Output of a DFT surrogate for possibly hypothetical materials.

HoSeF (Pnma), (101) surface, from the bulk band edges
functional: ML-r2SCAN meta-GGA
remark: 4f levels left out
ionization energy: 6.20 eV